Estimates from a network trained on simulations for materials that may not exist (not simulated directly).

| formula | space group | system | method | remark | result |
|---|---|---|---|---|---|
| N20H30Cl2O2P2Pt | P-1 | - | ML-r2SCAN+rVV10 | - | average electron effective mass 6 m_e |
| NiGeTeO6 (0001) surface | P-31c, trigonal | - | ML-DFT (r2SCAN) | - | ionization potential (IP) 6.9 eV |
| amorphous La0.46W0.34Ga0.2O1.642N0.245 | - | - | ML-r2SCAN+rVV10 | a learned potential made the glass | material density 6.4 g/cm³ |
| amorphous Si0.61Te0.39O1.357N0.429 | - | - | ML-r2SCAN+rVV10 | a learned potential made the glass | material density 3.8 g/cm³ |
| CsAuSnS3 (11-1) surface | C2/m, monoclinic | - | ML-RPBE | - | ΔE_N (RPBE) 2.3 eV |
| amorphous Al5Ge11Te25Se59 | - | - | ML-r2SCAN+D3 | a learned potential made the glass | per-atom formation energy -0.1 eV/atom |
| GaSb/In0.25Ga0.75As0.1875Sb0.8125 on InP(110) | - | - | ML-HSE06 + spin-orbit coupling | this method failed a lab check | band offset VBM(GaSb) − VBM(In0.25Ga0.75As0.1875Sb0.8125) 0.1 eV |
| Pm-3m ThRh3(110)/P63mc CdBr2(0001) [4H polytype] | - | - | ML-r2SCAN+rVV10 | this method failed a lab check | ideal work of separation (W_sep) 0.8 J/m^2 |
| Sr3GeO | P63/mmc | (10-10) surface, from the bulk band edges | ML-r2SCAN+rVV10 | - | ionization potential (IP) 2.9 eV |
| Ti6Mn5Pt | Immm, orthorhombic | - | ML-DFT (r2SCAN) | - | G-modulus 68 GPa |
| Rb4Pa3UO12 | Im-3m, cubic | - | ML-hybrid DFT (HSE06) | - | electronic contribution to the dielectric constant 3.9 |
| TlDy6S4 | C2/m, monoclinic | neutral Tl vacancy (V_Tl), Tl-rich | ML-DFT (r2SCAN) | - | formation enthalpy 2.2 eV |